Bi2Te3 [Cc], (010) surface
functional: ML-r2SCAN+rVV10
ionization potential: 5.05 eV

Ca₄Sn₃GeSe₈ [R3̄m], 300 K
functional: ML-DFT (r2SCAN)
isotopically pure lattice thermal conductivity: 1.19 W/(m K)